triclinic Tb6Zn3Cu2Si2Hg9Se26 (space group P-1)
functional: ML-r²SCAN+rVV10
conduction-band effective mass: 0.18 m_e

cordierite (Al4Mg2Si5O18), Li substituting for Mg (Li_{Mg}), in the growth that favours it most
functional: ML-r²SCAN with HSE06 band edges
remark: further charges may be stable
formation energy (E_F = E_g/2): 0.4 eV

MoS2 monolayer in contact with TaC(100)
functional: ML-r²SCAN+rVV10
unrelaxed work of adhesion: 0.8 J/m^2

hexagonal lithium orthothiostannate (space group P-6m2)
functional: ML-DD-RSH-CAM with spin-orbit coupling
estimated E_gap: 3.6 eV

TiCr2/Ga2AsSb(110) contact
functional: ML-r²SCAN with HSE06 band edges
remark: this method failed a lab check
φ_Bn: 0.1 eV

rhombohedral Tb2Si8Mo3PdPt3 (space group R-3)
functional: ML-r²SCAN
E_f: -0.7 eV/atom

ScPd3 on AlGaN2(10-10)
functional: ML-r²SCAN with HSE06 band edges
remark: this method failed a lab check
φ_Bn: 1.8 eV

amorphous Si81Sb19 oxide
functional: ML-r²SCAN with HSE06's shift
remark: a learned potential made the glass; this method failed a lab check
estimated Tauc gap energy E_T: 5.0 eV

monoclinic Ni9N2O13 (space group C2/m)
functional: ML-r²SCAN
rigidity modulus: 68 GPa

HfSe2 monolayer in contact with VS2
functional: ML-r²SCAN+rVV10 with HSE06 band edges
remark: this method failed a lab check
φ_Bn: 0.8 eV

Ti-terminated Ti3SiC2(0001) with an Ag(111) overlayer
functional: ML-r²SCAN+rVV10
remark: this method failed a lab check
work of separation W_sep: 3.3 J/m^2

Co2MnSi(110)/RbTbS2(10-14) stack
functional: ML-r²SCAN+rVV10 with HSE06 band edges
remark: this method failed a lab check; 4f levels left out
φ_Bn: 0.8 eV

tetragonal Nb3B2 (niobium boride) (space group P4/mbm)
functional: ML-r²SCAN
α_V/3 at 300 K: 5 10⁻⁶/K

rhombohedral GaCdPS (space group R3m), Si substituting for Ga (Si_{Ga})
functional: ML-HSE
remark: further charges may be stable
E(0/+) - E_VBM: 2.1 eV

orthorhombic Ba2ZnSb2 (barium zinc antimonide) (space group Ibam), Pm substituting for Ba (Pm_{Ba})
functional: ML-HSE
remark: further charges may be stable; 4f levels left out
E(0/+) - E_VBM: 0.8 eV

AlInGa2Sn3 (space group P-1)
functional: ML-r²SCAN
E_f: 0.1 eV/atom

HfGeO4(001) with a Pt3Sn(111) overlayer
functional: ML-r²SCAN+rVV10 with HSE06 band edges
φ_Bn: 2.1 eV

Si–Te–Se glass (24 at.% Si, 38 at.% Te and 38 at.% Se)
functional: ML-r²SCAN+rVV10
remark: a learned potential made the glass
density: 4.2 g/cc

Ca3AlN3 (space group P63/m), (21-30) surface
functional: ML-r²SCAN+rVV10
IP: 3.0 eV

Sm2Ti2O7 (space group Fd-3m)
functional: ML-r²SCAN
static relative permittivity: 177

Ag3Zn (space group P63/mmc)
functional: ML-r²SCAN
rigidity modulus: 26 GPa

monoclinic EuTa2WS6 (europium tantalum tungsten sulfide) (space group Cm), Ta on the Eu site (Ta_{Eu})
functional: ML-r²SCAN with HSE06 band edges
remark: further charges may be stable
E(-/0) - E_VBM: 1.0 eV

orthorhombic manganese diazide (space group Fddd), N-site vacancy (V_{N})
functional: ML-HSE
remark: further charges may be stable
E(0/+) - E_VBM: 1.5 eV

orthorhombic Rb2Na14Pb3O14 (rubidium sodium lead oxide) (space group Immm), F substituting for O (F_{O})
functional: ML-HSE
remark: further charges may be stable
E(-/0) - E_VBM: 2.4 eV

orthorhombic Cs2IrCuH6 (cesium iridium copper hydride) (space group Immm)
functional: ML-r²SCAN
effective mass of holes: 1.7 m_e

ZnO/AlxGa1−xN (x = 0.9375) heterojunction, pseudomorphic on Mg0.3125Zn0.6875O(0001)
functional: ML-HSE06 + spin-orbit coupling
remark: this method failed a lab check
valence band step from Al0.9375Ga0.0625N to ZnO: 0.5 eV

Ni12AlO26 (space group R-3), (211) surface
functional: ML-r²SCAN
work function: 6.5 eV

monoclinic Sc8SiTe2Se2(011) surface (space group P2/m)
functional: ML-r²SCAN
surface energy σ: 0.9 J/m^2

Ga–Si–Sb–Se glass (56 at.% Ga, 19 at.% Si, 20 at.% Sb and 5 at.% Se)
functional: ML-r²SCAN+D3
remark: a learned potential made the glass
E_form: -0.2 eV/atom

In0.125Ga0.875As0.5625Sb0.4375/AlAs0.5625Sb0.4375 on InP(001)
functional: ML-HSE06 + spin-orbit coupling
remark: this method failed a lab check
conduction band step from In0.125Ga0.875As0.5625Sb0.4375 to AlAs0.5625Sb0.4375: 0.5 eV

tetragonal BaSr7Mg8F32 (barium strontium magnesium fluoride) (space group P4/mmm), at 300 K
functional: ML-r²SCAN
isotope-pure lattice thermal conductivity (LTC): 2.9 W/mK

monoclinic NaSbS2O8 (space group C2/m)
functional: ML-r²SCAN
effective mass of holes: 3.1 m_e